Calculated results with some random noise added

monoclinic HfO2 (P21/c), S on the O sublattice paired with substitutional Mg on the Hf site at nearest-neighbour distance | approximate HSE06 | transition level above valence band (+2/0): 2.37 eV
α-Al2O3 (R-3c), Ge on the Al sublattice directly beside the O monovacancy | approximate HSE06 (remark: Ge_Al–v_O(-3) can rearrange into a lower defect; Ge_Al–v_O can rearrange into a lower defect; some electrons of Ge_Al(-3) may be the host's own) | association energy for Ge_Al(-3) + v_O(0) → Ge_Al–v_O(-3): 3.42 eV
wurtzite AlN (P63mc), nearest-neighbour pair of S on the N sublattice and one Ga atom in place of a host Al atom | approximate HSE06 | (0/-1) level measured from the valence band maximum: 5.46 eV
cubic In2O3, Zr atom occupying an In site beside Mo at an In site | approximate HSE06 | binding energy (positive if they attract) (Fermi level at the host's own trapped hole's level): -1.06 eV
4H-SiC, nearest-neighbour configuration of a single Ge atom replacing Si and Sc on the Si sublattice | approximate HSE06 | binding energy of the 0 complex: 0.21 eV
Si-I, nearest-neighbour configuration of Pt on the Si sublattice and interstitial Na | approximate HSE06 | fixed-charge binding energy (q = -1): 1.12 eV